Output of a DFT surrogate for materials that may not exist (not calculations):

When amorphous Al85Y8La7 oxide is calculated with ML-r2SCAN with HSE06's shift (remark: a learned potential made the glass; this method failed a lab check), the estimated Tauc gap is 6.19 eV.
When monoclinic PaPb2Rb3Se6 [C2/m] is calculated with ML-r2SCAN+rVV10, the hole mass is 1.07 m_e.
When SrTaYOx glass (Sr:Ta:Y = 46:45:9) is calculated with ML-r2SCAN with HSE06's shift (remark: a learned potential made the glass; this method failed a lab check), the estimated Tauc gap is 5.21 eV.
We ran ML-r2SCAN on Nb3Au in contact with AlGaN2(000-1) and found that its interface energy is 0.59 J/m².